Approximate values from a learned model for materials that may not exist (not simulated directly).

Calculations on monoclinic ordered Sn0.5Ge0.5Cl2 in C2/m, #12 with ML-r²SCAN+rVV10 yield a mean electron effective mass of 0.58 electron masses. With ML-r2SCAN, we obtain for tetragonal Al2ZnC2 in I-42d, #122 a mean electron effective mass of 0.33 electron masses. With ML-r²SCAN+U, we obtain for monoclinic MnRbF4 in P21/c, #14 a mean electron effective mass of 6.1 electron masses. Calculations on monoclinic ordered SrZr0.6Ti0.4O3 in Cm, #8 with ML-r2SCAN yield a mean electron effective mass of 1.01 electron masses. With ML-r²SCAN+rVV10, we obtain for C8H6CuN3 in P21/c a mean electron effective mass of 3.7 electron masses. With ML-HSE06 with spin-orbit coupling where it matters, over all directions, we obtain for SnO(SO4) in C2/c a mean electron effective mass of 0.55 electron masses. With ML-r²SCAN+rVV10, we obtain for orthorhombic WO2F2 in Cmcm, #63 a mean electron effective mass of 0.85 electron masses. Calculations on Na2ErIO6 in P21/c with ML-r2SCAN yield a mean electron effective mass of 0.65 electron masses. Calculations on triclinic Sn2Ba4TeAsN5 in P1, #1 with ML-r²SCAN+rVV10 yield a mean electron effective mass of 0.93 electron masses. With ML-r²SCAN+U, we obtain for Na2Li4Fe3Co3O12 in P-1 a mean electron effective mass of 7.0 electron masses. Calculations on triclinic Sn3MnSr16Te20 in P-1, #2 with ML-r²SCAN+rVV10 yield a mean electron effective mass of 1.13 electron masses. With ML-r²SCAN+U+rVV10, we obtain for monoclinic Co2MgBr6 in C2/m, #12 a mean electron effective mass of 15.0 electron masses. With ML-r2SCAN, we obtain for monoclinic Y3SbO3 in C2/m, #12 a mean electron effective mass of 2.70 electron masses. Calculations on hexagonal C17H11NO in P-6c2, #188 with ML-HSE06 with spin-orbit coupling where it matters, over all directions yield a mean electron effective mass of 4.2 electron masses. Calculations on monoclinic NbMnTiTaP4O12 in P21, #4 with ML-r²SCAN+U yield a mean electron effective mass of 9.0 electron masses. With ML-r²SCAN+U, we obtain for triclinic SnGa2HfO7 in P-1, #2 a mean electron effective mass of 0.34 electron masses. With ML-r2SCAN, we obtain for cubic SnSr3Cs4Te6 in I213, #199 a mean electron effective mass of 1.68 electron masses. Calculations on monoclinic VCrSrO5 in C2/c, #15 with ML-r²SCAN+U yield a mean electron effective mass of 1.88 electron masses. With ML-r²SCAN+rVV10, we obtain for monoclinic HfSrSiO5 in C2/c, #15 a mean electron effective mass of 0.81 electron masses. With ML-r2SCAN, we obtain for triclinic ordered Ba0.875Sr0.125NiO2 in P-1, #2 a mean electron effective mass of 11.2 electron masses. With ML-r²SCAN+rVV10, without spin-orbit coupling, over all directions, we obtain for rhombohedral SnBe2K2F8 in R-3m, #166 a mean electron effective mass of 1.48 electron masses. With ML-r²SCAN+U, we obtain for hexagonal ZnY4Si3O13 in P63, #173 a mean electron effective mass of 0.58 electron masses. With ML-r²SCAN+rVV10, we obtain for triclinic Cr2Ca3Li2Ge6S13 in P1, #1 a mean electron effective mass of 3.3 electron masses. With ML-r²SCAN+rVV10, we obtain for orthorhombic Lu(HRaO3)(RaO3)·2H2O in P212121, #19 a mean electron effective mass of 0.54 electron masses.